Neural-network predictions for possibly hypothetical materials.

Task: estimate the ML-r2SCAN meta-GGA result for hexagonal SrLa2Cu6 (P6/mmm, hexagonal).
Answer: volume 21 A^3/atom

Q: What does ML-r2SCAN meta-GGA give for monoclinic La6Mg2Ga9Ag3Ge13 (Pm, monoclinic)?
A: The volume is 22 A^3/atom.